Machine-learning estimates, not calculations

Ag3Sn (100) on Ru (0001) by ML-r2SCAN+rVV10 → ideal work of separation 2.9 J m⁻²
Co2MnAl (100) on Bi2Al4O9 (001) by ML-r2SCAN+rVV10 (remark: this method failed a lab check: work of separation) → ideal work of separation 1.5 J m⁻²
YSb (100) on BaZrO3 (110) by ML-r2SCAN+rVV10 (remark: this method failed a lab check: work of separation) → ideal work of separation 1.4 J m⁻²
Ti3O (10-10) on Hf3Si2 (100) by ML-r2SCAN+rVV10 → ideal work of separation 3.4 J m⁻²
PdTe2 (0001) on MgPSe3 (0001) by ML-r2SCAN+rVV10 (remark: this method failed a lab check: work of separation) → ideal work of separation 0.2 J m⁻²
Ni3P (100) on SnF3 (100) by ML-r2SCAN+rVV10 (remark: this method failed a lab check: work of separation) → ideal work of separation 0.8 J m⁻²
Li (110) bonded to B-ended W2B (001) (CuAl2 structure) by ML-r2SCAN+rVV10 (remark: this method has passed no lab check, and failed one on pairs that react) → ideal work of separation 2.5 J m⁻²
Na (110) on CaCd2P2 (0001) by ML-r2SCAN+rVV10 (remark: this method failed a lab check: work of separation) → ideal work of separation 0.7 J m⁻²
CuAl2 (211) on VIr3 (100) by ML-r2SCAN+rVV10 → ideal work of separation 5.2 J m⁻²
hexagonal C (0001) on TiO2 (100) (P42/mnm) by ML-r2SCAN+rVV10 (remark: this method failed a lab check: work of separation) → ideal work of separation 0.3 J m⁻²
Pm-3n Nb3Sn(100) on F-43m ZnTe(100) by ML-r2SCAN+rVV10 (remark: this method failed a lab check: work of separation) → ideal work of separation 1.6 J m⁻²
Ti(0001) on Nb2C(01−11) (anti-CdI2 structure) by ML-r2SCAN+rVV10 (remark: this method has passed no lab check, and failed one on pairs that react) → ideal work of separation 4.3 J m⁻²
I4/mcm Zr2Ni(101) on P-6m2 GaSe(0001) by ML-r2SCAN+rVV10 (remark: this method failed a lab check: work of separation) → ideal work of separation 1.5 J m⁻²
Fm-3m PtIn2(111) on Pm-3m TiRe(110) by ML-r2SCAN+rVV10 → ideal work of separation 2.7 J m⁻²
Pm-3m NdB6(111) on R-3c CaCO3(0001) by ML-r2SCAN+rVV10 (remark: this method failed a lab check: work of separation) → ideal work of separation 0.7 J m⁻²
Pnma NiSi(001) on Pm-3m AuZn(110) by ML-r2SCAN+rVV10 → ideal work of separation 2.6 J m⁻²
Au (111) on Cr3C (010) by ML-r2SCAN+rVV10 → ideal work of separation 4.1 J m⁻²
I4/mmm VNi3(001) on Pm-3m ScPt3(100) by ML-r2SCAN+rVV10 → ideal work of separation 5 J m⁻²
I-42d CuAlSe2(110) on Fd-3m MgSc2S4(110) by ML-r2SCAN+rVV10 → ideal work of separation 0.7 J m⁻²
I4/mmm In(101) on Pm-3m KMgF3(100) by ML-r2SCAN+rVV10 (remark: this method failed a lab check: work of separation) → ideal work of separation 0.2 J m⁻²
Ta5B6 (010) on CoB (110) by ML-r2SCAN+rVV10 → ideal work of separation 4.9 J m⁻²
TiSi2 (001) (Fddd) on Cu2CdGeSe4 (001) by ML-r2SCAN+rVV10 (remark: this method failed a lab check: work of separation) → ideal work of separation 1.4 J m⁻²
GaP (100) on ZnSe (100) by ML-r2SCAN+rVV10 → ideal work of separation 2.1 J m⁻²
P-62m Pd2Si(0001) on P63/mmc CuS(0001) by ML-r2SCAN+rVV10 → ideal work of separation 1.8 J m⁻²
Pnma IrSi(101) on P63/mmc PtSn(10-10) by ML-r2SCAN+rVV10 → ideal work of separation 2.2 J m⁻²
ScPt (110) on Mo (100) by ML-r2SCAN+rVV10 → ideal work of separation 3.6 J m⁻²
SrHg (100) on InGaP2 (001) [zincblende (100)] by ML-r2SCAN+rVV10 (remark: this method failed a lab check: work of separation) → ideal work of separation 1.9 J m⁻²
In2Si2O7 (010) on SrCN2 (01-12) by ML-r2SCAN+rVV10 → ideal work of separation 1.2 J m⁻²
Sr (10-10) on SnO (001) by ML-r2SCAN+rVV10 (remark: this method failed a lab check: work of separation) → ideal work of separation 0.6 J m⁻²
NiGe (001) on Pd3Te2 (010) by ML-r2SCAN+rVV10 → ideal work of separation 2 J m⁻²
Ti (10-10) on BaHI (001) by ML-r2SCAN+rVV10 (remark: this method failed a lab check: work of separation) → ideal work of separation 0.8 J m⁻²
Nb2Se (001) on Ti5Si4 (100) by ML-r2SCAN+rVV10 → ideal work of separation 2.1 J m⁻²